Wherever a method is named below, the value is a machine-learned estimate of what it would give, not a calculation or measurement. Some random noise has been added.

Method: ML-predicted HSE; property: binding energy of the complex for neutral defects (positive = bound); structure: a defect pair of a hydrogen interstitial defect and a bromine substitutional on arsenic in zinc-blende AlAs (F-43m); value: 1.58 eV.
When a F substitutional on O paired with a Fe substitutional on Zr in monoclinic ZrO2 (P2_1/c) is treated with ML-predicted HSE, the binding energy (neutral defects, > 0 is attractive) is 5.0 eV.
With exchange and correlation described by ML-predicted r²SCAN, the film-substrate work of separation (including relaxation, with the impurity remaining on the surface where it is more stable) for Ta (110) bonded to HfC (001) (rock salt type) with 5.6 fluorine atoms per square nanometre in between (remark: not checked against measurements) is 1.02 J/m^2.
The ML-predicted HSE functional places the binding energy (positive if they attract) (between neutral defects) for the Cd–Sc complex (Cd(Ge)–Sc(i)) in zinc-blende SiGe (ordered alloy phase) at 2.57 eV.
The short answer is that the ML-predicted HSE interstitial binding energy (relative to the existing neutral cluster and a distant neutral interstitial, positive if bound) for one zirconium atom in an interstitial position trapped by the dopant-decorated vacancy P3V in α-germanium is 3.0 eV.
Question: For V (110) bonded to TiO₂ (100) (rutile structure) with 4.9 atoms of carbon per square nanometre in between (remark: not checked against measurements), what is the relaxed work of separation in ML-predicted r²SCAN? Answer: 1.8 J/m^2.
The ML-predicted r2SCAN+rVV10 result for the relaxed work of separation (cost per unit area of detaching the film, with the impurity on the more favourable face) of an overlayer of Ni (001) on Ga₂O₃ (010) (β-gallia structure) with fluorine at 13.8 atoms per nm² at the buried interface (remark: this method failed a lab check: a work of adhesion's change between two substrates) is 0.7 J/m^2.
In the case of the defect in diamond cubic elemental silicon made by adding one ruthenium atom in an interstitial position to the Zn2V complex, the incremental binding energy (separate cluster and interstitial minus the combined complex, all neutral) from ML-predicted HSE is about 2.8 eV.
